Output of a DFT surrogate for materials that may not exist (not simulated directly)

SrO3 [Aea2], (100) surface, from the bulk band edges by ML-r2SCAN meta-GGA => ionization potential (IP) 4.35 eV